| crystal | space group | theory | crystal density [g/cm^3] |
|---|---|---|---|
| Zr10In2SiSn | P4/mmm | ML-DFT (r2SCAN) | 7.05 |
| Sr3La3MgTe8 | R-3m | ML-r2SCAN+rVV10 | 5.21 |